- In2SbS2 [P-3m1, #164]: ML-r2SCAN+rVV10 estimated bandgap 0.00 eV
- Ag2InTa2GeS8 [P2/m, #10]: ML-GGA-PBEsol estimated bandgap 0.00 eV
- Ca3CuSiAg4 [C2/m]: ML-r²SCAN estimated bandgap 0.00 eV
- NaSc(SeO3)2 [Pnma]: ML-r²SCAN estimated bandgap 4.42 eV
- Sn3PtSc3 [C2/m, #12]: ML-r²SCAN estimated bandgap 0.00 eV
- Sr2Zn4Ge3Si [P-4m2]: ML-r²SCAN estimated bandgap 0.00 eV
- Rh2V3Nb3 [R32, #155]: ML-r²SCAN estimated bandgap 0.00 eV
- Y2Sn3Sb [I41/amd]: ML-r2SCAN+rVV10 estimated bandgap 0.00 eV